Machine-learning estimates, not calculations

We ran ML-estimated r²SCAN+rVV10 on tetragonal Cu$_{2}$ZnSiTe$_{4}$(001) grown on cubic CoO(100) and found that its work of separation (WoS) is 0.91 J/m2.